{"compound": "SrY3Mg2Ag3Te5Se4", "space_group": "P-1, #2", "system": "at 300 K", "method": "ML-r2SCAN+rVV10", "phonon thermal conductivity parallel to c [W/m·K]": 0.67}
{"compound": "Nb2Pd4Pt", "space_group": "C2/m, #12", "method": "ML-r2SCAN", "interband part of Im ε(ω) at a photon energy of 0.75 eV": 40.6}